Machine-learning estimates, not calculations

According to ML-HSE06, K on Hf's site next to Y on Hf's site in HfO2 (space group Pca21) (remark: shallow levels aren't counted) has a CBM-referenced depth of ε(-2/-4) of 4.16 eV.

According to ML-estimated HSE06, C on O's site next to interstitial Mn in monoclinic ZrO2 (remark: shallow levels aren't counted) has a thermodynamic +3/+1 level above the valence band of 2.49 eV.

At the ML-estimated HSE06 level, Se on O's site next to a vacancy of O in rutile GeO2 shows an energy gain upon Se_O(0) + v_O(+2) → Se_O–v_O(+2) of 0.87 eV.

According to surrogate HSE06, the Be_Si-C_O complex in low quartz (SiO2) (remark: shallow levels aren't counted) has a (-1/-2) level measured from the valence band maximum of 5.84 eV.

According to estimated HSE06, C on O's site next to Te on O's site in β-Ga2O3 (remark: shallow levels aren't counted) has a +2/0 level, VBM-referenced of 2.23 eV.

At the ML-r2SCAN level, Au in interstitial configuration in the +1 charge state in zinc-blende GaP shows a migration barrier of 0.52 eV.

At the ML-estimated HSE06 level, the N_As-Be_i complex in zinc-blende BAs shows a binding energy (Fermi level at mid-gap) of 0.96 eV.

At the ML-r2SCAN level, Sr substituting Al and migrating via a Al vacancy in charge state -4 in Al2O3 (corundum) shows a migration barrier of 2.68 eV.

According to ML-estimated r2SCAN, Si(i)(0) in WSe2 (space group P63/mmc) (bulk 2H) has a migration barrier of 1.22 eV.

At the ML-HSE06 level, the first-neighbour pair formed by the In_Al substitutional defect and the Al vacancy in wurtzite AlN (space group P63mc) (remark: shallow levels aren't counted) shows a position of the -1/-2 level above the VBM of 2.43 eV.

According to ML-HSE06, a single S atom replacing O with Ge on the Ti sublattice as its nearest neighbour in anatase TiO2 has a stabilization energy of the pair in Ge_Ti(0) + S_O(+6) → Ge_Ti–S_O(+6) of 0.52 eV.

At the surrogate HSE06 level, a Mg atom occupying a Zr site paired with an O atom occupying a Zr site in Hf0.5Zr0.5O2 in hafnia's polar orthorhombic form, with Hf and Zr in alternate (001) planes (remark: shallow levels aren't counted) shows a -1/-2 thermodynamic level (from VBM) of 1.76 eV.

According to ML-predicted r2SCAN, the -4 state of Ta on Ga moving with a neighbouring V_Ga in wurtzite GaN has a hopping barrier for long-range diffusion of 2.32 eV.

At the surrogate HSE06 level, the interstitial P atom [+1] in MgO (space group Fm-3m) (rock-salt) shows a hopping barrier for long-range diffusion of 1.35 eV.

At the ML-estimated HSE06 level, a gallium atom occupying a silicon site next to ruthenium on the silicon site in zinc-blende SiGe (an ordered alloy) (remark: shallow levels aren't counted) shows a transition level above valence band (0/-1) of 0.79 eV.

According to surrogate HSE06, interstitial Lu atoms in charge state +1 in GaSb (space group F-43m) (zinc-blende) has a hopping barrier for long-range diffusion of 1.38 eV.

At the estimated HSE06 level, the nearest-neighbour configuration of one F atom in place of a host C atom and one O atom in place of a host C atom in 4H-SiC (remark: shallow levels aren't counted) shows a +1/0 ionization level above the VBM of 2.64 eV.

At the ML-predicted r2SCAN level, the Ru_Nb–V_Nb complex in Nb (space group Im-3m) (bcc) shows a kinetic barrier to long-range diffusion of 1.51 eV.

According to surrogate HSE06, Ag in place of one B atom paired with a Ba_B substitution in hexagonal BN (remark: shallow levels aren't counted) has a +2/+1 thermodynamic level (from VBM) of 0.01 eV.

At the ML-r2SCAN level, vacancy-assisted W on Ni sites (with V_Ni) in NiSi (space group Pnma) (orthorhombic) shows a kinetic barrier to long-range diffusion of 2.5 eV.

At the surrogate HSE06 level, interstitial Li paired with an extra, interstitial O atom in Ge-I shows an equilibrium binding energy at mid-gap of 0.38 eV.

According to estimated HSE06, the As_O-F_O complex in hexagonal La2O3 (space group P-3m1) has a binding energy (positive if they attract) (As_O(+1) + F_O(+1) → As_O–F_O(+2)) of 0.13 eV.

According to estimated r2SCAN, I_int, q = -1 in WS2 (space group P63/mmc) (bulk 2H) has a migration barrier of 1.07 eV.

At the surrogate HSE06 level, silicon substituting for zinc next to a H_i interstitial in zinc-blende ZnTe shows a stabilization energy of the pair in Si_Zn(+2) + H_i(-1) → Si_Zn–H_i(+1) of 1.47 eV.

According to surrogate HSE06, substitutional Sc on the Zn site next to the Zn monovacancy in crystalline InGaZnO4, with Ga and Zn ordered in rows has a binding energy with pair and constituents neutral of 2.42 eV.

According to ML-HSE06, Mn on Mo's site next to interstitial F in bulk 2H-MoS2 has a complex binding energy for total charge -2 of -0.32 eV.

According to estimated r2SCAN, Sb on In moving with a neighbouring V_In with charge -1 in In2O3 (space group Ia-3) (bixbyite) has an activation energy for migration of 2.85 eV.

At the surrogate r2SCAN level, diffusing Pd interstitials in charge state +1 in zinc-blende AlAs shows a migration barrier of 0.38 eV.

At the surrogate HSE06 level, a nearest-neighbor pair of molybdenum at a silicon site and fluorine in place of one oxygen atom in sinoite (Si2N2O) shows a pair binding energy (F_O(-1) + Mo_Si(-2) → F_O–Mo_Si(-3)) of 0.28 eV.

At the ML-predicted HSE06 level, a nearest-neighbor pair of a Li interstitial and Sn substituting for Zn in wurtzite ZnO (space group P63mc) shows a fixed-charge binding energy (q = +3) of -0.95 eV.

At the ML-HSE06 level, Ti occupying one Zn site adjacent to interstitial N in zinc-blende ZnSe (space group F-43m) (remark: shallow levels aren't counted) shows a +1/0 thermodynamic level (from VBM) of 1.39 eV.

At the ML-predicted HSE06 level, the Ga_i defect in the first coordination shell of Zn on the Ga sublattice in zinc-blende GaAs (remark: shallow levels aren't counted) shows a +2/0 level, VBM-referenced of 0.85 eV.